Estimates only: a machine-learned model predicted what each named method would give, and no value below is a calculation or measurement. Some random noise has been added.

Surrogate HSE06 | a single Li atom replacing Ge adjacent to an extra Mo atom between lattice sites in germanium | neutral-pair binding energy | 2.2 eV
Result for a film of Pd(111) on MgAl2O4(001) (spinel structure) with F impurities at 1.1e15 cm⁻² at the interface (remark: this method failed a lab check: a work of adhesion's change between two substrates), surrogate r2SCAN+rVV10 level, relaxed work of separation (cost per unit area of detaching the film, with the impurity on the more favourable face): about 0.97 J/m2.
Q: What is the surrogate HSE06 pair stabilization energy (energy saved by combining two neutral defects into a neutral complex) for the 1NN complex of a single Li interstitial with the As_O substitutional defect in α-quartz SiO2? A: 3.55 eV.
Turning to a film of In(101) on cubic perovskite-type SrMoO3(110) with 3.6e14 C atoms per square centimetre at the interface (remark: not checked against measurements), the surrogate r2SCAN interfacial work of separation amounts to 0.6 J/m2.
The separation energy per unit area (after relaxation, impurity kept on the side that minimizes the energy) for the Co(0001)/molybdenum disilicide-type WSi2(001) junction incorporating 8.1 atoms/nm² of C (remark: not checked against measurements), according to surrogate r2SCAN, is about 3.3 J/m2.
Our surrogate HSE06 estimate of the pairing energy (isolated neutral defects minus neutral pair, positive if bound) for a defect pair in germanium with an interstitial Cl atom next to an extra B atom between lattice sites is 1.4 eV.
Within surrogate HSE06, the binding energy for substitutional Cr on the Zn site with Cr at a site normally held by Ga as its nearest neighbour in crystalline InGaZnO4, with Ga and Zn ordered in rows (remark: all defects neutral) comes to -0.30 eV.
The predicted segregation energy (dopant energy at the best interface site minus that inside the semiconductor) for an interstitial Hf atom at the interface between Ta2Co (relaxed from COD 1524529) and Si(001) (remark: an idealized interface), using surrogate r2SCAN, is -2.5 eV.
The surrogate r2SCAN value of the impurity-modified work of separation for the interface between Ru(0001) and Ti-ended PbTiO3(100) (tetragonal perovskite structure) containing 2.3 atoms of Cr per square nanometre (remark: not checked against measurements) is about 1.50 J/m².
For reference, the surrogate r2SCAN work of separation after relaxation for the Pt(001)/O-ended delafossite-type PdCoO2(0001) stack with 12.2 atoms of B per square nanometre between the layers (remark: not checked against measurements) is 2.96 J/m2.
Surrogate r2SCAN+rVV10 | TiAl(101) on baddeleyite-type HfO2(-111) with S at 0.40 monolayer coverage trapped beneath the film (remark: this method failed a lab check: a work of adhesion's change between two substrates) | relaxed adhesion energy (work per area to split the interface, minimized over which surface keeps the impurity) | 0.8 J/m²
The separation energy per unit area (after relaxation, impurity kept on the side that minimizes the energy) obtained with surrogate r2SCAN for Na(110) bonded to TiO2-ended SrTiO3(001) (cubic perovskite structure) with 12.3 Mn atoms per square nanometre in between (remark: not checked against measurements) is 1.4 J/m².
The short answer is that the surrogate r2SCAN relaxed work of separation for the interface between TiN(001) and fluorite-type NiSi2(110) containing H at 0.61 monolayer coverage (remark: not checked against measurements) is 0.0 J/m2.
As for an interstitial Li atom in the first coordination shell of one H atom in an interstitial position in rutile GeO2, the complex binding energy (sum of the two neutral formation energies minus that of the neutral pair) with surrogate HSE06 comes out at 1.0 eV.
We consider Ge with the Zr interstitial sitting right next to Mg at a site normally held by Ge, for which the surrogate HSE06 pair stabilization energy (energy saved by combining two neutral defects into a neutral complex) is about 1.64 eV.
